# Surrogate-model predictions for possibly hypothetical materials (not calculations)

| formula | space group | theory | estimated band gap [eV] |
|---|---|---|---|
| rhombohedral Tc2Te4W6Se9S3 | R3m | ML-r2SCAN+rVV10 | 0.48 |